ML-r2SCAN+rVV10 predicts that B₀.₆₅Al₀.₂Si₀.₁₅O₁.₅₇₅ glass (remark: a learned potential made the glass) has a density of 2.06 g/cm³.
ML-r2SCAN+U gives La₂MnO₆ in C2/c (remark: without LO-TO splitting) a highest zone-center phonon frequency of 888 cm⁻¹.